Learned estimates of DFT results for known or invented materials (not first-principles results)

1. Ir(111) deposited on molybdenum disilicide-structured MoSi2(001): ML-r²SCAN+rVV10 (remark: this method failed a lab check) W_sep 4.96 J m⁻²
2. Mn2Cr4Si5 (space group #145): ML-r2SCAN meta-GGA B0 142 GPa
3. AuScSe2 (space group R-3m): ML-r²SCANh predicted band gap 1.79 eV
4. GaAs0.375Sb0.625/Ge on In0.625Ga0.375P(001): ML-HSE06 with spin–orbit coupling (remark: this method failed a lab check) VBO (GaAs0.375Sb0.625 − Ge) 0.11 eV
5. Ta3Pd (space group #223), neutral missing Pd atom, at the Pd-rich extreme: ML-r2SCAN meta-GGA defect formation enthalpy ΔHf 3.66 eV
6. Ta16Ru7 (space group #139): ML-r2SCAN meta-GGA bulk resistivity at room temperature 20.4 uOhm cm
7. CoPSe (space group #29), (010) surface: ML-r2SCAN meta-GGA γ_surf 0.89 J m⁻²
8. amorphous Ti56As44 oxynitride with 10% N: ML-HSE06 hybrid DFT (remark: a learned potential made the glass) predicted Eg including tail states 3.42 eV
9. Ti5Mo4In (space group #123): ML-r2SCAN meta-GGA B0 158 GPa
10. Nb(110) deposited on rock salt-structured VN(110): ML-r²SCAN+rVV10 (remark: this method failed a lab check) W_sep 4.39 J m⁻²
11. Rb4Ba3Br10 (space group #64), (001) surface, from the bulk band edges: ML-HSE06 hybrid DFT ionization potential (IP) 6.88 eV
12. YNbO4 (space group C2/c), Pd on Nb's site: ML-HSE06 hybrid DFT (remark: further charges may be stable) ε(0/-) − Ev 1.70 eV
13. CsScHf7O16 (space group P1), O vacancy: ML-HSE06 hybrid DFT (remark: further charges may be stable) ε(0/-) − Ev 5.43 eV
14. BeTe(001) covered by Nb3Te: ML-r2SCAN meta-GGA interfacial energy σ 0.76 J m⁻²
15. Nb0.97Al0.03O2.47 glass: ML-r²SCAN+rVV10 (remark: a learned potential made the glass) mass density (ρ) 4.09 g/cm³
16. AgAsTeO6 (space group #163), Ag-site Eu: ML-r²SCAN with HSE06 band edges (remark: further charges may be stable) ε(+/0) − Ev 2.19 eV
17. RbHf2TlAg2S6 (space group #148): ML-r2SCAN meta-GGA B0 44.9 GPa
18. LaYTeO2 (space group #87), (110) surface, from the bulk band edges: ML-r2SCAN meta-GGA ionization potential (IP) 4.27 eV
19. Y3CdV (space group Imma), neutral V vacancy, V-rich: ML-r2SCAN meta-GGA defect formation enthalpy ΔHf 0.91 eV
20. CuAuAl2Te4 (space group #31): ML-r²SCAN+rVV10 B0 57 GPa
21. Al2NpBr6 (space group I222): ML-r²SCAN+rVV10 predicted band gap 0.81 eV
22. Bi0.73Sc0.27Ox glass: ML-r2SCAN meta-GGA (remark: a learned potential made the glass) static dielectric constant 24.2
23. Bi0.7Ba0.3O1.35 glass: ML-r²SCAN with HSE06's shift (remark: a learned potential made the glass; this method failed a lab check) predicted Tauc band gap 3.02 eV
24. Fe0.75Ta0.17C0.08 glass: ML-r2SCAN meta-GGA (remark: a learned potential made the glass) formation energy per atom 0.15 eV per atom
25. CoB4O6F2 (space group P-3): ML-HSE06 hybrid DFT predicted band gap 5.19 eV
26. CoNbO4 (space group #109), (110) surface: ML-r2SCAN meta-GGA ionization potential (IP) 7.16 eV
27. CuCdYTe3 (space group #8), neutral missing Te atom, at the Te-rich extreme: ML-HSE06 hybrid DFT defect formation enthalpy ΔHf 2.67 eV
28. AlInAs2(100) [P-4m2] [zincblende (110)] on top of MgB4(101) [Pnma], coincidence cell 2: ML-r²SCAN+rVV10 (remark: this method failed a lab check) W_sep 1.53 J m⁻²
29. amorphous Y0.7Hf0.3O1N0.43 on 4H-SiC: ML-r²SCAN with hybrid band edges (remark: a learned potential made the glass; this method failed a lab check) electron barrier height -0.10 eV
30. As3Al (space group #115), single As ↔ Al site swap, charge: 0: ML-r2SCAN meta-GGA close anti-site pair energy 1.76 eV
31. HgYO(BO3) (space group Pnma): ML-HSE06 hybrid DFT enthalpy of formation -2.35 eV per atom
32. C6H4N4S3 (space group #14): ML-r²SCAN+rVV10 B0 13.8 GPa